Estimates from a network trained on simulations for real and hypothetical materials (not first-principles results)

Q: What does ML-r2SCAN give for amorphous SiO2/HfO2 with an oxide layer of 50% V and 50% Sm (remark: a learned potential made the glass; this method failed a lab check; the HfO2 is largely crystalline)?
A: The threshold shift is -0.287 V.